rhombohedral CaHfGe<sub>2</sub>Te<sub>6</sub> [#146], neutral tellurium monovacancy (V<sub>Te</sub>), tellurium chemical potential at its upper limit / ML-HSE06+D3 / formation energy 1.76 eV
cubic Ti(SeO<sub>3</sub>)<sub>2</sub> [#205] / ML-r²SCAN+rVV10 / bulk modulus 48.4 GPa
orthorhombic ordered CuTe<sub>0.5</sub>Se<sub>0.5</sub>S [#36] / ML-r2SCAN / bulk modulus 51.6 GPa
melt-quenched amorphous Ge<sub>0.78</sub>Si<sub>0.1</sub>Sc<sub>0.09</sub>Zr<sub>0.03</sub>O<sub>1.955</sub> / ML-r²SCAN with HSE06's shift (remark: a learned potential made the glass; this method failed a lab check) / predicted Tauc gap 4.97 eV